According to ML-DFT-r2SCAN, glassy Ge–Te–S (36 at.% Ge, 7 at.% Te and 57 at.% S) (remark: a learned potential made the glass) has a static dielectric constant of 8.4.

At the ML-HSE06 with spin-orbit coupling where it matters, over all directions level, CaAl5P5S9 (space group Amm2) shows a mean electron effective mass of 0.70 m_e.

At the ML-DFT-r2SCAN level, the AlAs (001)–Ti<sub>4</sub>P<sub>3</sub> interface shows an interface energy of 1.03 J/m².

According to ML-r²SCAN+rVV10, Fm-3m Co2MnSi(110) on P-1 Nb2Se9(001) (remark: this method failed a lab check) has a work of separation of 2.06 J/m².

According to ML-r²SCAN+rVV10, CrO3 (space group P21/c) has a mean electron effective mass of 4.6 m_e.

At the ML-r²SCAN+rVV10 level, amorphous Zn74Fe26 oxide (remark: a learned potential made the glass) shows a density of 5.42 g/cm³.

At the ML-DFT-r2SCAN level, the (011) surface of Zr3AuC2 (space group P1) shows an adsorption energy of N by r2SCAN of -2.12 eV.

According to ML-DFT-r2SCAN, glassy SiCaZrO<sub>x</sub> (Si:Ca:Zr = 54:31:15) (remark: a learned potential made the glass) has a static dielectric constant of 8.8.

At the ML-r²SCAN+rVV10 level, amorphous Al68Zr16Mg16 oxide (remark: a learned potential made the glass) shows a formation energy of -3.27 eV/atom.

According to ML-r²SCAN+rVV10, Tl(0001) on V2O5(001) (shcherbinaite structure) (remark: this method failed a lab check) has a work of separation of 0.81 J/m².

At the ML-DFT-HSE06 level, triclinic Ag<sub>3</sub>VF<sub>9</sub> (space group P-1) shows a predicted band gap of 0.62 eV.

At the ML-r²SCAN with hybrid band edges level, the interface between a-TmO<sub>1.29</sub>N<sub>0.14</sub> and 4H-SiC (remark: a learned potential made the glass; this method failed a lab check; 4f levels left out) shows an electron barrier of -0.04 eV.

According to ML-r²SCAN+rVV10, a Pt (111)/FeSi-structured CoSi (001) stack (remark: this method failed a lab check) has a work of separation of 4.11 J/m².

According to ML-DFT-r2SCAN, orthorhombic HfNi<sub>3</sub>Cu<sub>2</sub> (space group Pmna) has a bulk modulus of 187 GPa.

According to ML-DFT-r2SCAN, the a-ZrO<sub>2</sub>–Zr<sub>3</sub>Pt interface, with 7 O/nm² at the interface (remark: a learned potential made the glass; this method failed a lab check) has an effective work function of 3.59 eV.

At the ML-r²SCAN+rVV10 level, rhombohedral Mg<sub>36</sub>Sn<sub>3</sub>Se<sub>15</sub>S<sub>26</sub> (space group R3) shows a predicted band gap of 0.99 eV.

According to ML-DFT-r2SCAN, aluminum dissolved at low concentration in γ-Ni has a heat of solution from its element of -1.50 eV.

According to ML-DFT-r2SCAN, hexagonal Mn<sub>4</sub>In<sub>7</sub>Si<sub>4</sub> (space group P6<sub>3</sub>/mmc) has a mean linear thermal expansion at 300 K of 17.5 ppm/K.

At the ML-DFT-r2SCAN level, palladium dissolved at low concentration in cubic Ag (space group Fm-3m) shows a heat of solution from its element of -0.22 eV.

At the ML-r²SCAN+rVV10 level, triclinic YIn<sub>2</sub>CoTe<sub>4</sub>P (space group P-1) shows a bulk modulus of 35.1 GPa.

According to ML-DFT-r2SCAN, hexagonal ErAu<sub>3</sub>Ga<sub>2</sub> (space group P6<sub>3</sub>/mmc) has a shear modulus of 31.3 GPa.

According to ML-r²SCAN+rVV10, a (100)-oriented surface of orthorhombic KLu<sub>2</sub>CuSe<sub>4</sub> (space group Cmcm) has a surface energy of 0.78 J/m2.

At the ML-DFT-r2SCAN level, CdSr3O7 (space group R-3) shows a shear modulus of 37.4 GPa.

According to ML-DFT-r2SCAN, hexagonal MoCrSi (space group P-62m) has a formation energy of -0.24 eV/atom.